Machine-learning estimates

Calculations on AlRhZrO5 [Pbca] with ML-r²SCAN+U yield a shear modulus of 86 GPa.

Calculations on Ho3Ru4Si12 [Cmce] with ML-DFT (PBEsol) yield a shear modulus of 98 GPa.

Calculations on CaLu2Ni4O10 [P6322] with ML-r²SCAN+U yield a shear modulus of 72 GPa.

Calculations on Y2Co3Sn [R-3m] with ML-DFT (PBEsol) yield a shear modulus of 50 GPa.

Calculations on WCoNi [Imm2] with ML-r2SCAN meta-GGA yield a shear modulus of 108 GPa.

Calculations on La5SnGe2 [I4/mcm] with ML-r2SCAN meta-GGA yield a shear modulus of 25.5 GPa.

Calculations on MnRhPtIn [I-4m2] with ML-r2SCAN meta-GGA yield a shear modulus of 73 GPa.

Calculations on Sc3RhGa2 [P4/mmm] with ML-r2SCAN meta-GGA yield a shear modulus of 43.5 GPa.

Calculations on CuRhGeS4 [Imma] with ML-r2SCAN meta-GGA yield a shear modulus of 56 GPa.

Calculations on Sr2Gd(BO3)2F [P21/m] with ML-r2SCAN meta-GGA yield a shear modulus of 38.9 GPa.

Calculations on YInPb [P63/mmc] with ML-r2SCAN meta-GGA yield a shear modulus of 20.5 GPa.

With ML-r2SCAN meta-GGA, we obtain for SrLa3Bi2V2O12 [P1] a shear modulus of 55 GPa.

Calculations on WO3N2H4 [P21/c] with ML-r²SCAN+U yield a shear modulus of 19.2 GPa.

With ML-r2SCAN meta-GGA, we obtain for BaSi3Rh2 [P6/mmm] a shear modulus of 48.5 GPa.

With ML-r2SCAN meta-GGA, we obtain for V2ScCr [C222] a shear modulus of 35.3 GPa.

With ML-r2SCAN meta-GGA, we obtain for SmRu2Si2 [P21/m] a shear modulus of 68 GPa.

Calculations on Sc4CuC2Sb [P-6m2] with ML-DFT (PBEsol) yield a shear modulus of 50 GPa.

With ML-r²SCAN+rVV10, we obtain for NdIrGe2 [Pca21] a shear modulus of 56 GPa.

With ML-r²SCAN+rVV10, we obtain for Rb2Cd2Si2O7 [P-31m] a shear modulus of 50 GPa.

With ML-r2SCAN meta-GGA, we obtain for Hg2ZnS3 [Cc] a shear modulus of 19.7 GPa.

With ML-r²SCAN+U, we obtain for NiFe2SnO6 [Pnnm] a shear modulus of 74 GPa.

With ML-r2SCAN meta-GGA, we obtain for Y7Mg21SbPd6 [P-42m] a shear modulus of 22.5 GPa.

With ML-r2SCAN meta-GGA, we obtain for Sc4CoIr2 [R-3m] a shear modulus of 46.9 GPa.

Calculations on NaRaTiNbO6 [P4/nmm] with ML-r2SCAN meta-GGA yield a shear modulus of 89 GPa.